cubic PtAgYDy (Pm-3m)
functional: ML-r²SCAN
reflectance (550 nm): 39.3 %

orthorhombic Sc₄SbTe₃ (Cmmm)
functional: ML-r2SCAN+rVV10
cohesive energy: 4.68 eV/atom

Sn₀.₁₂₅Ge₀.₈₇₅–Ge₀.₉₆₈₇₅Si₀.₀₃₁₂₅ heterointerface on a (001) Al₀.₈₁₂₅Ga₀.₁₈₇₅As substrate
functional: ML-HSE06+SOC
predicted second layer's gap: 0.71 eV

Ba2SiS8O28 (P21/c)
functional: ML-r²SCAN
bulk over shear modulus: 1.72